{"compound": "Mg3Ti15SiRh2", "space_group": "P-1", "method": "ML-DFT-r2SCAN", "shear modulus [GPa]": 50}